Estimates, from a fitted model

Columns: ML-estimated band gap [electron volts]; ML-estimated thermal conductivity k [W/mK]; ML-estimated volume per atom [Å³]; ML-estimated volume modulus [GPa]; ML-estimated dielectric constant
Ag0.65Bi0.4275Sb0.0225I2 = 1.65 0.268 37.4 15.5 14.1
K2ZrSe3 = 1.86 1.18 30.5 22.3 16.0
SiAg6SeO8 = 1.66 1.21 13.97 87 10.0
K9BiTe6 = 1.28 0.65 40.1 15.9 8.8
Cl5.95O0.05W = 2.40 1.24 26.3 11.1 5.9
KBeP (P4/nmm, #129) = 2.05 10.8 21.0 40.3 9.4
In2BP2.92As0.08O12 = 5.37 3.19 12.40 63 6.4
Ba2In0.7Sc0.3VO6 = 2.95 2.11 14.90 103 17.2
CeHg3P3 = 0.48 1.54 23.0 58 23.8
Cs2ZnI4 = 4.41 0.478 47.1 9.4 5.7
CsLuZnSe3 = 2.56 0.98 29.2 27.2 11.1
Co0.3Fe1.7O3 (R-3c) = 1.92 8.1 9.93 211 21.0
Dy0.95Gd0.05In3S6 = 1.20 1.09 21.9 73 21.7
Cs0.6K1.4TlAgCl6 = 2.17 0.495 28.6 21.2 8.7
Rb2.6Na0.4Bi2Br9 = 2.54 0.258 36.8 13.5 13.2
Nd2MnCoO6 = 1.26 2.62 11.47 166 17.8
YErS2O = 3.01 1.91 19.24 98 18.2
BeGeO2 = 3.61 10.0 12.07 66 9.6
Rb2Sb0.9As0.1AuS4 = 2.01 0.60 29.6 17.4 9.2
Ca0.9La0.1SnO3 = 4.65 3.54 12.56 168 16.9
Ag2HgOI2 = 2.19 0.291 27.2 23.4 9.4
AlBr2.4Cl0.6 = 5.53 1.01 32.8 8.0 4.24
LiSb(SO4)2 = 4.78 1.69 13.19 28.0 13.7
Ag0.11AlLi0.89Se2 = 3.45 2.09 22.7 40.0 7.9
Ba2CoNiS3.68Se0.32 = 0.80 0.90 22.6 48.5 16.8
FeO2Ag1.5Na0.5 = 1.53 1.95 13.28 92 12.9
Ga1.9Al0.1Se3 = 2.29 1.57 24.7 44.6 10.4
La4Te3O4 = 1.52 3.00 23.1 69 22.0
La0.7Nd0.3InO3 = 3.93 2.44 14.09 155 23.1
Cd0.86Mg0.14CO3 = 4.92 2.74 11.24 101 10.0
Ga3Sb0.5As0.5P2 = 1.70 9.5 21.9 79 12.5
MgGd2MnO6 = 2.63 2.75 11.19 167 19.2